Crystal  Functional  Remark  Result
junction between InAs0.375P0.625 and In0.8125Al0.1875As grown on InAs(001)  ML-HSE06+SOC  this method failed a lab check  band offset CBM(In0.8125Al0.1875As) − CBM(InAs0.375P0.625) 0.0 eV
junction between Si0.625Ge0.375 and Si0.5625Ge0.4375 grown on Si0.5Ge0.5(001)  ML-HSE06+SOC  this method failed a lab check  band offset CBM(Si0.5625Ge0.4375) − CBM(Si0.625Ge0.375) 0.1 eV
junction between In0.25Al0.75As0.875Sb0.125 and Al0.5625Ga0.4375As0.375Sb0.625 grown on GaAs(001)  ML-HSE06+SOC  this method failed a lab check  band offset CBM(Al0.5625Ga0.4375As0.375Sb0.625) − CBM(In0.25Al0.75As0.875Sb0.125) 0.0 eV
junction between In0.1875Al0.8125As and In0.25Al0.6875Ga0.0625As grown on InP(001)  ML-HSE06+SOC  this method failed a lab check  band offset CBM(In0.25Al0.6875Ga0.0625As) − CBM(In0.1875Al0.8125As) 0.0 eV
junction between In0.0625Al0.9375Sb and Al0.4375Ga0.5625As0.125Sb0.875 grown on In0.875Al0.125As(001)  ML-HSE06+SOC  this method failed a lab check  band offset CBM(Al0.4375Ga0.5625As0.125Sb0.875) − CBM(In0.0625Al0.9375Sb) 0.0 eV
junction between InAs and In0.25Al0.75As0.25Sb0.75 grown on GaSb(001)  ML-HSE06+SOC  this method failed a lab check  band offset CBM(In0.25Al0.75As0.25Sb0.75) − CBM(InAs) 1.4 eV
junction between AlAs0.5625P0.4375 and GaP grown on GaAs0.3125P0.6875(110)  ML-HSE06+SOC  this method failed a lab check  band offset CBM(GaP) − CBM(AlAs0.5625P0.4375) 0.5 eV
junction between Al0.0625Ga0.9375As and InP grown on GaAs(110)  ML-HSE06+SOC  this method failed a lab check  band offset CBM(InP) − CBM(Al0.0625Ga0.9375As) -0.1 eV
In0.25Al0.75As0.5P0.5/Al0.0625Ga0.9375As0.75Sb0.25 on InP(001)  ML-HSE06+SOC  this method failed a lab check  band offset CBM(Al0.0625Ga0.9375As0.75Sb0.25) − CBM(In0.25Al0.75As0.5P0.5) -0.2 eV
junction between Al0.6875Ga0.3125As and Si0.125Ge0.875 grown on AlAs0.1875P0.8125(001)  ML-HSE06+SOC  this method failed a lab check  band offset CBM(Si0.125Ge0.875) − CBM(Al0.6875Ga0.3125As) 0.0 eV
junction between Al0.125Ga0.875As and In0.625Ga0.375As grown on GaAs(001)  ML-HSE06+SOC  this method failed a lab check  band offset CBM(In0.625Ga0.375As) − CBM(Al0.125Ga0.875As) -0.6 eV
junction between In0.5625Ga0.4375As and In0.5Al0.1875Ga0.3125As grown on InP(001)  ML-HSE06+SOC  this method failed a lab check  band offset CBM(In0.5Al0.1875Ga0.3125As) − CBM(In0.5625Ga0.4375As) 0.2 eV
junction between Al0.0625Ga0.9375As and In0.25Ga0.75P grown on In0.5Ga0.5As(110)  ML-HSE06+SOC  this method failed a lab check  band offset CBM(In0.25Ga0.75P) − CBM(Al0.0625Ga0.9375As) 0.2 eV
In0.625Al0.375As/In0.6875Al0.1875Ga0.125As on In0.3125Ga0.6875Sb(110)  ML-HSE06+SOC  this method failed a lab check  band offset CBM(In0.6875Al0.1875Ga0.125As) − CBM(In0.625Al0.375As) -0.2 eV
junction between CdTe and Zn0.1875Mg0.8125Te grown on Al0.6875Ga0.3125Sb(001)  ML-HSE06+SOC  this method failed a lab check  band offset CBM(Zn0.1875Mg0.8125Te) − CBM(CdTe) 0.9 eV
junction between GaAs0.125P0.875 and InAs0.375P0.625 grown on InP(001)  ML-HSE06+SOC  this method failed a lab check  band offset CBM(InAs0.375P0.625) − CBM(GaAs0.125P0.875) -0.2 eV
junction between GaSb and MgS grown on GaAs(001)  ML-HSE06+SOC  this method failed a lab check  band offset CBM(MgS) − CBM(GaSb) 0.4 eV
junction between Cd0.5Mg0.5Se0.75Te0.25 and ZnTe grown on ZnTe(001)  ML-HSE06+SOC  this method failed a lab check  band offset CBM(ZnTe) − CBM(Cd0.5Mg0.5Se0.75Te0.25) 0.8 eV
junction between In0.625Al0.125Ga0.25Sb and In0.5625Ga0.4375Sb grown on ZnTe(001)  ML-HSE06+SOC  this method failed a lab check  band offset CBM(In0.5625Ga0.4375Sb) − CBM(In0.625Al0.125Ga0.25Sb) -0.1 eV
InAs/In0.4375Ga0.5625As on GaAs(110)  ML-HSE06+SOC  this method failed a lab check  band offset CBM(In0.4375Ga0.5625As) − CBM(InAs) 0.3 eV
junction between InAs and In0.4375Ga0.5625Sb grown on AlAs0.375Sb0.625(110)  ML-HSE06+SOC  this method failed a lab check  band offset CBM(In0.4375Ga0.5625Sb) − CBM(InAs) 0.7 eV
junction between Al0.25Ga0.75N and In0.0625Al0.9375N grown on Al0.0625Ga0.9375N(0001)  ML-HSE06+SOC  this method failed a lab check  band offset CBM(In0.0625Al0.9375N) − CBM(Al0.25Ga0.75N) 0.7 eV
junction between In0.5Ga0.5As0.1875P0.8125 and GaAs0.5625Sb0.4375 grown on AlP(001)  ML-HSE06+SOC  this method failed a lab check  band offset CBM(GaAs0.5625Sb0.4375) − CBM(In0.5Ga0.5As0.1875P0.8125) -0.1 eV
In0.375Ga0.625As/In0.1875Al0.8125Sb on GaAs(001)  ML-HSE06+SOC  this method failed a lab check  band offset CBM(In0.1875Al0.8125Sb) − CBM(In0.375Ga0.625As) 0.3 eV